Machine-learning estimates, not calculations

{"formula": "film of P6₃/mcm Zr₅Al₃C(101̄0) on Pa3̄ copper disulfide (100)", "xc": "ML-predicted r2SCAN+rVV10", "separation work [J/m^2]": 4.33}
{"formula": "film of P6/mmm zirconium diboride (101̄1) on Fm3̄m lead telluride (110)", "xc": "ML-predicted r2SCAN+rVV10", "remark": "this method failed a lab check: work of separation", "separation work [J/m^2]": 1.4}
{"formula": "film of P6₃/mmc nickel arsenide (101̄1) on C2/m Nb₆C₅(111̄)", "xc": "ML-predicted r2SCAN+rVV10", "separation work [J/m^2]": 3.39}
{"formula": "bismuth(0001)–vanadium monoboride (111) interface", "xc": "ML-predicted r2SCAN+rVV10", "remark": "this method has passed no lab check, and failed one on pairs that react", "ideal work of separation (W_sep) [J/m^2]": 1.23}
{"formula": "film of Pnma scandium aluminate (100) on Pnma yttrium orthoaluminate (100)", "xc": "ML-predicted r2SCAN+rVV10", "separation work [J/m^2]": 3.78}
{"formula": "film of P6̄2m palladium silicide (101̄0) on P6₃/mmc niobium gallium carbide (101̄0)", "xc": "ML-predicted r2SCAN+rVV10", "separation work [J/m^2]": 2.42}
{"formula": "film of I4/mmm Y₂BiO₂(101) on Pm3̄m ruthenium aluminide (110)", "xc": "ML-predicted r2SCAN+rVV10", "separation work [J/m^2]": 1.66}
{"formula": "film of R3̄c Zr₃O(0001) on Fm3̄m Co₂MnAl(100)", "xc": "ML-predicted r2SCAN+rVV10", "separation work [J/m^2]": 4.39}
{"formula": "I4/mmm Pr2O2Te(101) on Pnma GeS(100)", "xc": "ML-predicted r2SCAN+rVV10", "separation work [J/m^2]": 0.46}
{"formula": "film of Fm3̄m ThGe(100) on Cmcm yttrium borate (100)", "xc": "ML-predicted r2SCAN+rVV10", "remark": "this method failed a lab check: work of separation", "separation work [J/m^2]": 1.17}
{"formula": "Cmcm CaAg(010) on P-3m1 Ta2C(0001)", "xc": "ML-predicted r2SCAN+rVV10", "separation work [J/m^2]": 2.09}
{"formula": "film of C2/m tantalum ditelluride (201̄) on P6₃/mmc Ti₂GaC(0001)", "xc": "ML-predicted r2SCAN+rVV10", "separation work [J/m^2]": 2.29}